According to ML-r²SCAN+rVV10, C4H12AgTiGe5 (Cc) has a ΔE(VB1–VB2) of 0.02 eV.